Estimates, from a fitted model

# ML-estimated bandgap [electron volts]; ML-estimated characteristic Debye temperature [K]; ML-estimated volume per atom [Å³ per atom]
Ni6GeCeS8 is 0.39, 360, 16.21
Si7BrNCl4 is 2.0, 240, 24.3
AgIn0.84Al0.16Se2 is 1.5, 170, 26.6
In4Zn3Ge3Sb2Se10 is 1.6, 210, 26.9
Bi0.75Er2.25FO4 is 3.4, 330, 13.80
AlKSe2O6 is 5.5, 350, 14.29
NbCu2O4 is 2.2, 360, 12.19
AuC2ClH8N4O2 is 3.2, 230, 10.68
Yb0.1Sc1.9Ge2O7 is 5.4, 570, 12.19
Fe0.85Co0.15AsS is 0.11, 520, 14.77
MgAl2Se3.61Te0.39 is 3.4, 250, 25.8
Nb2Cs3Ag3Se8 (C2/c) is 1.9, 140, 31.9
Na2SbTlS3 (P21/c) is 2.2, 180, 25.4
HgRb2Se2 is 2.6, 130, 36.0
RbHgAsS3 is 2.3, 160, 27.1
NaSrN is 1.2, 350, 18.84
Y0.25In0.75BO3 is 5.0, 510, 10.79
SiTbTe3 is 1.1, 170, 31.5
Cs3Sb0.87Bi1.13Br9 is 2.4, 130, 38.5
Ga0.49In0.51N is 1.8, 480, 13.31
Hg3AsSe4P is 1.6, 140, 25.6
Na9Si6Cd3SbS21 is 2.9, 260, 23.2
SiS0.32Se1.68 is 2.1, 160, 27.8
B5.7Si0.3P is 3.2, 1200, 9.05